Within ML-RPBE, the (111) surface plane of Hf3TiZn2 (P4mm) is found to have an adsorption energy of atomic carbon at the GGA-RPBE level of 0.5 eV.

Within an ML model of the study of adsorption in HSE06+D4 (starting from r2SCAN's structures), the (110) surface plane of AlInC2 (P4/mmm) is found to have an adsorption energy ΔE_N calculated with HSE06+D4 of -0.1 eV.

Within an ML model of the study of adsorption in HSE06+D4 (starting from r2SCAN's structures), the (10-13) surface plane of ScTiN2 (P63/mmc) is found to have an adsorption energy ΔE_O calculated with HSE06+D4 of -2.8 eV.

Within ML-r²SCAN, the (001) surface plane of Fe5Co9NiSi5 (P21) is found to have a DFT-r2SCAN adsorption energy of atomic fluorine of -0.8 eV.

The (11-21) surface of HfCoIn (P-62m) was studied in ML-RPBE, where its adsorption energy of atomic nitrogen at the GGA-RPBE level equals -1.4 eV.

Within ML-r²SCAN, the (302) surface plane of Pa4AlGa3O16 (P-421m) is found to have a DFT-r2SCAN adsorption energy of atomic hydrogen of -0.4 eV.

The (101) surface plane of CaPdAu (Pnma) was studied in ML-r²SCAN, where its DFT-r2SCAN adsorption energy of atomic oxygen equals -0.1 eV.

The (211) surface plane of PdInPt (P42/mmc) was studied in ML-r²SCAN, where its DFT-r2SCAN adsorption energy of atomic hydrogen equals -0.6 eV.